Surrogate-model predictions for materials that may not exist (not simulated directly).

Calculations on ordered Sr$_{0.5}$Ca$_{1.5}$NiGe$_{2}$O$_{7}$ [P2$_{1}$/c] with ML-DFT-r2SCAN yield an electron effective mass of 0.5 electron masses.
With ML-DFT-r2SCAN, we obtain for amorphous K34Te39Si27 (remark: a learned potential made the glass) a static dielectric constant of 11.
With ML-r2SCAN+rVV10 with HSE06 band edges, we obtain for a PdSe$_{2}$(001)/TiO$_{2}$(101) [P4$_{2}$/mnm] stack a valence offset (film less substrate) of 2.2 eV.
With ML-r2SCAN+rVV10, we obtain for YCsAs$_{2}$Se$_{7}$ [C2] an electron effective mass of 0.5 electron masses.
With ML-DFT-r2SCAN, we obtain for amorphous AlSiTaO$_{x}$ (Al:Si:Ta = 54:25:21) (remark: a learned potential made the glass) a formation energy of -3.0 eV/atom.
Calculations on amorphous Si52La27B21 oxide with ML-r2SCAN+rVV10 (remark: a learned potential made the glass) yield a Young's modulus of 62 GPa.
With ML-r2SCAN+rVV10, we obtain for Y6MnZn2Te12 [P3m1] (remark: without LO-TO splitting) a highest zone-center phonon of 208 cm⁻¹.
With ML-HSE06 + spin-orbit coupling, we obtain for an In$_{0.3125}$Al$_{0.6875}$As$_{0.9375}$P$_{0.0625}$/AlAs heterostructure, pseudomorphic on InP(001) (remark: this method failed a lab check) a hole barrier from the first layer into the second of 0.1 eV.
Calculations on a stack with a mixed oxide of lead (75%) and carbon (25%) between amorphous SiO$_{2}$ and amorphous HfO$_{2}$ with ML-DFT-r2SCAN (remark: a learned potential made the glass; this method failed a lab check; the HfO2 is largely crystalline) yield a threshold shift of -0.89 V.
Calculations on Pd at infinite dilution in scandium [P6/mmm] with ML-DFT-r2SCAN yield a heat of solution from its element of -1.3 eV.
With ML-DFT-r2SCAN, we obtain for intermetallic Sc$_{3}$Nb$_{3}$Sn$_{2}$ [Pmm2] a predicted band gap of 0.0 eV.
With ML-r2SCAN+rVV10, we obtain for monolayer InSe on Sc(0001) a unrelaxed work of separation of 5.6 J/m².
With ML-DFT-HSE06, we obtain for antisite Al on the Se sublattice (AlSe) in ordered Al$_{0.25}$Ga$_{0.75}$CuSe$_{0.5}$S$_{1.5}$ [I$\bar{4}$2d] (remark: further charges may be stable) a transition level above valence band (+1/0) of 1.0 eV.
With ML-r2SCAN+rVV10, we obtain for the (110) surface of Ag$_{2}$TaNbTe$_{5}$ (silver tantalum niobium telluride) [Cmc2$_{1}$] a surface energy of 0.4 J/m².
With ML-r2SCAN+rVV10, we obtain for CuSr$_{4}$AsS$_{3}$ [P6$_{3}$/mmc] (remark: without LO-TO splitting) a highest zone-center phonon of 282 cm⁻¹.
Calculations on sodium trichloromercurate [R$\bar{3}$c] with ML-r2SCAN+rVV10 yield a hole mass of 2.0 m_e.
Calculations on amorphous Ga0.9Nb0.1O1.6 on monolayer MoS2 with ML-r2SCAN with hybrid band edges (remark: a learned potential made the glass; this method failed a lab check) yield an electron barrier of 0.5 eV.
Calculations on a substitutional Zn impurity at the Sc site (ZnSc) in Sr$_{2}$ScGaS$_{5}$ (strontium scandium gallium sulfide) [Cmc2$_{1}$] with ML-r2SCAN with HSE06 band edges (remark: further charges may be stable) yield a transition level above valence band (+1/0) of 0.6 eV.
With an ML model of a dielectric-dependent hybrid + spin-orbit coupling, we obtain for a β-AlGaO$_{3}$/β-Al$_{0.5}$In$_{0.25}$Ga$_{1.25}$O$_{3}$ heterostructure, pseudomorphic on β-Al$_{1.5}$In$_{0.5}$O$_{3}$($\bar{2}$01) (remark: this method failed a lab check) a hole barrier from the first layer into the second of -0.3 eV.
With ML-DFT-HSE06, we obtain for Ra$_{2}$LuRuO$_{6}$ (radium lutetium ruthenium oxide) [Fm$\bar{3}$m] an electronic permittivity of 5.3.
With ML-r2SCAN+rVV10, we obtain for GeAl3Te4 [R3m] a formation energy of -0.4 eV per atom.
Calculations on Ca$_{3}$Ba$_{3}$Sb$_{3}$O [Pbcn] (at 300 K) with ML-r2SCAN+rVV10 yield an isotopically pure lattice thermal conductivity of 1.9 W/(m K).
With ML-HSE06 + spin-orbit coupling, we obtain for an Al$_{0.625}$Ga$_{0.375}$As$_{0.9375}$P$_{0.0625}$/AlAs$_{0.8125}$Sb$_{0.1875}$ heterostructure, pseudomorphic on Al$_{0.3125}$Ga$_{0.6875}$P(001) (remark: this method failed a lab check) an electron barrier from the first layer into the second of -0.3 eV.
With ML-DFT-r2SCAN, we obtain for LiScZrO$_{4}$ (lithium scandium zirconium oxide) [Pmc2$_{1}$] a formation energy of -3.4 eV per atom.
With ML-DFT-r2SCAN, we obtain for Er$_{2}$Si$_{7}$Pd$_{4}$Ru$_{6}$ [P2/c] (remark: 4f levels left out) a predicted band gap of 0.0 eV.
Calculations on the Pb(110)/Bi$_{2}$Se$_{3}$ monolayer junction with ML-r2SCAN+rVV10 yield a unrelaxed work of separation of 0.5 J/m².
With ML-DFT-r2SCAN, we obtain for Sb at infinite dilution in indium metal [P6$_{3}$/mmc] a heat of solution from its element of 0.3 eV.
Calculations on intermetallic NbAu$_{4}$Pt$_{5}$ [P4/mmm] with ML-DFT-r2SCAN yield a predicted band gap of 0.0 eV.
Calculations on lithium niobate-structured LiNbO$_{3}$(11$\bar{2}$0) covered by Ru(0001) with ML-r2SCAN+rVV10 with HSE06 band edges yield an electron barrier of 1.2 eV.
With ML-DFT-r2SCAN, we obtain for Lu$_{3}$SbO$_{3}$ [C2/m] a static dielectric constant of 27.
Calculations on HfSiPb$_{3}$C$_{3}$F$_{32}$ [C2/c] with ML-r2SCAN+rVV10 yield a hole mass of 32 m_e.
Calculations on antisite O on the Cl sublattice (OCl) in Pr$_{5}$Si$_{2}$O$_{17}$S$_{3}$Cl [P$\bar{1}$] (in the growth that favours it most) with ML-r2SCAN with HSE06 band edges (remark: further charges may be stable) yield a formation energy with Fermi level in mid gap of 0.7 eV.